Machine-learning estimates for possibly hypothetical materials (not calculations):

Task: estimate the ML-r2SCAN+rVV10 with HSE06 band edges result for Fm-3m ScSb(100) on R-3m Ba3V2O8(0001) (remark: this method failed a lab check).
Answer: electron injection barrier 1.8 eV

Q: What does ML-r2SCAN+rVV10 with HSE06 band edges give for P63/mmc BN(0001) with a P6/mmm CoSn(0001) overlayer (remark: this method failed a lab check)?
A: The electron injection barrier is 3.0 eV.

Q: What does ML-r2SCAN+rVV10 with HSE06 band edges give for Fd-3m Ge(111) with a P63/mmc Pt2B(0001) overlayer (remark: this method failed a lab check)?
A: The electron injection barrier is 0.7 eV.

Q: What does ML-r2SCAN+rVV10 with HSE06 band edges give for P4/mmm BaNb4O6(001) on Pnnm OsP2(101) (remark: this method failed a lab check)?
A: The electron injection barrier is 0.7 eV.